{"compound": "Hf2CoNi", "space_group": "Amm2", "method": "ML-DFT-r2SCAN", "estimated band gap [eV]": 0.00}
{"compound": "Zr₃Bi₂Se", "space_group": "Immm, #71", "method": "ML-r2SCAN+rVV10", "estimated band gap [eV]": 0.00}
{"compound": "ZrNbSiGe", "space_group": "Cmmm, #65", "method": "ML-DFT-r2SCAN", "estimated band gap [eV]": 0.00}
{"compound": "Pt₂Rh", "space_group": "I4/mmm, #139", "method": "ML-DFT-r2SCAN", "estimated band gap [eV]": 0.00}
{"compound": "SrCa₂CdO₄", "space_group": "Cmmm, #65", "method": "ML-r2SCAN+rVV10", "estimated band gap [eV]": 2.98}
{"compound": "Ag2CoBr4", "space_group": "I-42m", "method": "ML-r2SCAN+U+rVV10", "estimated band gap [eV]": 2.31}
{"compound": "CsRbSeS₄", "space_group": "Cm, #8", "method": "ML-DFT-r2SCAN", "estimated band gap [eV]": 1.76}
{"compound": "V₅Fe₄Pt", "space_group": "P4/mmm, #123", "method": "ML-DFT-r2SCAN", "estimated band gap [eV]": 0.00}
{"compound": "Ca₄ScMg₅", "space_group": "P4/mmm, #123", "method": "ML-DFT-r2SCAN", "estimated band gap [eV]": 0.00}
{"compound": "WBS4", "space_group": "P21", "method": "ML-r2SCAN+rVV10", "estimated band gap [eV]": 1.59}
{"compound": "Y3Mg3Ag2Au", "space_group": "P-62m", "method": "ML-DFT-r2SCAN", "estimated band gap [eV]": 0.00}
{"compound": "Cu₃Mo₄O₁₂", "space_group": "R3̄, #148", "method": "ML-r2SCAN+U", "estimated band gap [eV]": 0.00}
{"compound": "Y₁₂Zr₈Si₃Ni₁₅Pd₂", "space_group": "Pnma, #62", "method": "ML-DFT-r2SCAN", "estimated band gap [eV]": 0.00}
{"compound": "Nb5Co4CuAl2Ge3", "space_group": "I-4m2", "method": "ML-DFT-r2SCAN", "estimated band gap [eV]": 0.14}
{"compound": "Ca₂Ga₃SiO₇", "space_group": "P1, #1", "method": "ML-DFT-r2SCAN", "estimated band gap [eV]": 2.67}
{"compound": "Ba₃CdV₂O₉", "space_group": "P3̄m1, #164", "method": "ML-r2SCANh", "estimated band gap [eV]": 2.69}